Within ML-r2SCAN meta-GGA, Ga2HgC2O6 (space group R-3, rhombohedral) is found to have an electron density of states mass of 0.84 m_e.
Within ML-r2SCAN meta-GGA, TlNb2CaSr2F17 (space group Pc, monoclinic) is found to have an electron density of states mass of 16.6 m_e.
BiLa3S6 (space group Cmc21, orthorhombic) was studied in ML-r2SCAN+rVV10, where its electron density of states mass equals 2.31 m_e.
Within ML-r2SCAN+rVV10, Hg6Ge2AsF13 (space group Imm2, orthorhombic) is found to have an electron density of states mass of 0.92 m_e.
CrGaSe3 (space group Pnma, orthorhombic) was studied in ML-r2SCAN+rVV10, where its electron density of states mass equals 4.7 m_e.
Within ML-r2SCAN+rVV10, C26H36N2O6P2 (space group P-1, triclinic) is found to have an electron density of states mass of 6.9 m_e.
Within ML-r2SCAN+U, TlMnC2O6 (space group P-1, triclinic) is found to have an electron density of states mass of 8.5 m_e.
Within ML-r2SCAN meta-GGA, Zn3O2F2 (space group P21/c, monoclinic) is found to have an electron density of states mass of 0.31 m_e.